Predictions of a model fitted to DFT for real and hypothetical materials

Compound	Functional	Remark	Estimated Tauc gap energy E$_T$ [eV]
amorphous Sn$_{0.2}$Te$_{0.09}$Se$_{0.71}$	ML-r²SCAN with HSE06's shift	a learned potential made the glass; this method failed a lab check	1.12